Formula & Functional & Remark & Threshold voltage shift ΔV_th [V] \\
\hline
a-SiO2/(Ca,Te)O_x/a-HfO2 (Ca:Te = 50:50 in the interlayer) & ML-r2SCAN & a learned potential made the glass; this method failed a lab check; the HfO2 is largely crystalline & -0.746 \\
a-SiO2/(Gd,Dy)O_x/a-HfO2 (Gd:Dy = 75:25 in the interlayer) & ML-r2SCAN & a learned potential made the glass; this method failed a lab check; the HfO2 is largely crystalline & -0.433 \\
a-SiO2/(La,B)O_x/a-HfO2 (La:B = 75:25 in the interlayer) & ML-r2SCAN & a learned potential made the glass; this method failed a lab check; the HfO2 is largely crystalline & -0.548 \\
a-SiO2/(Y,Mg)O_x/a-HfO2 (Y:Mg = 75:25 in the interlayer) & ML-r2SCAN & a learned potential made the glass; this method failed a lab check; the HfO2 is largely crystalline & -0.390 \\